Crystal, Method, Remark, Effective metal work function [eV]
PdTa on amorphous HfSiO4, ML-DFT-r2SCAN, a learned potential made the glass; this method failed a lab check, 4.40